# Surrogate-model predictions

LaB₆ contact on N-terminated diamond(100) by ML-r2SCAN with HSE06 band edges (remark: this method failed a lab check) → p-type Schottky barrier 2.1 eV
Hf₂Au contact on Si(111) by ML-r2SCAN with HSE06 band edges (remark: this method failed a lab check) → p-type Schottky barrier 0.8 eV